Estimates, from a fitted model

# ML-estimated band gap [electron-volts]; ML-estimated bulk modulus [GPa]
SnCu2GeS4: 1.78, 60
Ga1.4Eu0.001N0.599: 1.22, 97
Cu2S3Si0.53Sn0.47: 1.55, 78
Ba3As0.8Bi1.2O2.76: 0.78, 44.5
Cd0.05In0.95Te0.02As0.98: 0.53, 58
La0.15Nd0.85Y7O12: 5.69, 146
Sn0.98Co0.02O2: 3.74, 213
Te0.95Se0.05 (P3121, No. 152): 0.35, 19.9